Rough figures, taken from calculations and perturbed at random.

We consider the (C(O) + C(O)) complex in sapphire (Al2O3) (remark: C_O–C_O(+4) may not be converged; the host may rearrange around C_O–C_O(+4); a level of C_O–C_O may be missing), for which the approximate HSE06 metastable (4+/3+) transition level above the valence band is about 1.9 eV.
With the approximate r2SCAN functional, the lowest total energy found for defects 4.28 Å apart minus that of the nearest pair in the 0 charge state for N on O's site next to Zr on In's site in bixbyite In2O3 (Ia-3) works out to about 0.2 eV.
The table lists the approximate HSE06 (0/2-) transition level below the conduction band for the (Al(Ga) + O(i)) complex in InGaZnO4 (P2/m, alloy in an ordered configuration) as about 0.87 eV.
The approximate HSE06 functional places the peak energy of the highest guest-atom jump for migration of the Na(Mg)–V(Mg) pair in rock-salt MgO (triply negative) (remark: The guest and the vacancy have formal charges of one sign, so they may repel, and be kept together only by the definition) at about 2.01 eV.
The value we adopt for the approximate r2SCAN+rVV10 with HSE06 band edges band offset CBM(BaZrO3) − CBM(InSe) of the cubic BaZrO3(100)/rhombohedral InSe(0001) heterojunction is 2.0 eV.
System: Ru(0001)/valentinite-structured Sb2O3(100); functional: approximate r2SCAN+rVV10 with HSE06 band edges; electron injection barrier: 1.0 eV.
Density functional theory with approximate HSE06 puts the complex binding energy for neutral pair from neutral constituents (energy cost of separating the pair) for the (B(Ga) + Sc(Ga)) complex in hexagonal GaN at 0.41 eV.
Property: complex binding energy for neutral pair from neutral constituents (energy cost of separating the pair); system: the (V(Ga) + H(i)) complex in zinc-blende GaSb (F-43m); approximate HSE06 value: about 2.39 eV.
The approximate r2SCAN prediction for the energy for As-site substitution in the GaAs interior with respect to the main interfacial site of Sb replacing As at the interface between In0.25Ga0.75As and the GaAs(001) substrate (sheet concentration of 1.56×10¹⁴ atoms/cm²) is -0.07 eV.
Modelling the WTeS/HfSeS vdW heterojunction with approximate r2SCAN+rVV10 with HSE06 band edges, one finds that the band offset CBM(WTeS) − CBM(HfSeS) is 0.2 eV.
